# ML estimates (not simulated directly)

We ran ML-r2SCANh on K2Si2S5 (C2/c) (remark: without LO-TO splitting) and found that its highest optical phonon frequency at Γ is 645 cm-1.